Rough figures, taken from calculations and perturbed at random

A complex of a La_Zr substitution and a Ta_Hf substitution in HfZrO4 in Pc (an ordered alloy) was studied in approximate HSE06, where its fixed-charge binding energy (q = 0) equals 1.01 eV.
Substitutional N on the O site with a single Ge atom replacing Ga as its nearest neighbour in β-Ga2O3 was studied in approximate HSE06, where its transition level for +1/0 relative to the VBM equals 2.62 eV.
Sc substituting for Zr beside N on the O site in baddeleyite (ZrO2) was studied in approximate HSE06, where its binding energy with the Fermi level at mid-gap equals -0.29 eV.
Within approximate HSE06, the first-neighbour pair formed by a single Cl atom replacing O and substitutional Zr on the Al site in α-Al2O3 is found to have a ε(+2/+1) above the valence band maximum of 4.99 eV.
The Ge_Al-Zn_Al pair in wurtzite AlN was studied in approximate HSE06, where its binding energy (positive if they attract) (between neutral defects) equals 4.39 eV.
Within approximate r2SCAN, Br in interstitial configuration [-1] in bulk 2H-WS2 (remark: r2SCAN's barrier changed by -0.40 eV from the smaller supercell to the larger, so it may not be converged in the cell's size) is found to have a rate-limiting migration barrier (within the (0 0 1) plane) of 1.15 eV.
Ga on Si's site next to interstitial Cu in low quartz (SiO2) was studied in approximate HSE06, where its transition level above valence band (+1/0) equals 3.13 eV.
An As_B substitution in cubic BAs in F-43m was studied in approximate HSE06, where its (+1/0) level measured from the valence band maximum equals 1.96 eV.
Within approximate HSE06, a Ba_Hf substitution next to a Nb_Hf substitution in baddeleyite-type HfO2 is found to have a charge transition level (-2/-3) below the conduction band minimum of 0.53 eV.
Within approximate HSE06, the Mg_Ti substitutional defect and the Mg_Ti substitutional defect on neighbouring sites in rutile TiO2 (remark: sensitive to the host's soft mode; the host may rearrange around Mg_Ti–Mg_Ti(0)) is found to have a stabilization energy of the pair in Mg_Ti(0) + Mg_Ti(0) → Mg_Ti–Mg_Ti(0) of 0.77 eV.
Within approximate HSE06, the Si monovacancy in the first coordination shell of Cl on the C sublattice in 4H-SiC in P63mc (remark: v_Si can rearrange into a lower defect) is found to have a charge-conserving binding energy for Cl_C(+3) + v_Si(-1) → Cl_C–v_Si(+2) of 4.8 eV.
Li substituting for Ga and a single S atom replacing N side by side in wurtzite GaN was studied in approximate HSE06, where its binding energy with the Fermi level at the conduction band's bottom equals 2.11 eV.
Within approximate HSE06, Al on the Si site next to a N vacancy in beta-Si3N4 in P63/m is found to have a transition level above valence band (0/-1) of 3.96 eV.
Within approximate r2SCAN, Zn in interstitial configuration carrying total charge 0 in BN in P63/mmc (hexagonal) is found to have a diffusion barrier (within the (0 0 1) plane) of 0.39 eV.
Interstitial O atoms [-2] in ZnS (zinc-blende) was studied in approximate r2SCAN, where its energy barrier for diffusion (excluding formation) (in all three dimensions) equals 1.93 eV.
Si_Ta–V_Ta pair in Ta (bcc) was studied in approximate r2SCAN, where its energy barrier for diffusion (excluding formation) (in all three dimensions) equals 1.03 eV.
Within approximate HSE06, germanium at an yttrium site next to a nitrogen atom occupying an oxygen site in bixbyite Y2O3 is found to have a +3/+1 charge-state transition energy above the VBM of 1.83 eV.
Diffusing Hf interstitials carrying total charge +4 in Sc2O3 in Ia-3 (bixbyite) was studied in approximate r2SCAN (remark: In r2SCAN another form that isn't compact lies up to 0.1 eV below the one that the barrier counts from), where its migration barrier (in all three dimensions) equals 2.68 eV.
Within approximate HSE06, Mg on Ge's site in α-quartz GeO2 (remark: the host may rearrange around Mg_Ge(0); the host may rearrange around Mg_Ge(+1)) is found to have a +1/0 thermodynamic level (from VBM) of 1.12 eV.
Chlorine in place of one tellurium atom beside chlorine on the tellurium site in zinc-blende CdTe in F-43m was studied in approximate HSE06 (remark: the host may rearrange around Cl_Te–Cl_Te(0)), where its energy of the +2/0 transition above the valence band top equals 1.66 eV.
Within approximate HSE06, substitutional Ga on the In sublattice next to a Zn_In substitution in cubic In2O3 is found to have a (0/-1) level measured from the valence band maximum of 0.95 eV.
A complex of Al substituting for La and a vacant O site in hexagonal La2O3 was studied in approximate HSE06, where its binding energy (positive if they attract) (Al_La(0) + v_O(+1) → Al_La–v_O(+1)) equals -0.25 eV.
Within approximate r2SCAN, the +1 state of mobile interstitial Ru in Y3Al5O12 in Ia-3d (garnet, unpaired electrons: 1) is found to have a migration barrier (along [1 1 1]) of 0.75 eV.
Within approximate HSE06, a single Cu atom replacing Ga as a nearest neighbour of In occupying one Ga site in zinc-blende GaAs is found to have an energy of the 0/-1 transition above the valence band top of -0.01 eV.